# Properties predicted by machine learning for known or invented materials (not first-principles results)

Calculations on Sc4Pd2AuAg (#25) with ML-r²SCAN yield a free-carrier plasma frequency of 4.4 eV.
With ML-r²SCAN with HSE06 band edges, we obtain for Ge-site Ta in Mg3GeF10 (#164) (remark: further charges may be stable) a trap level Et − Ev (+/0) of 6.1 eV.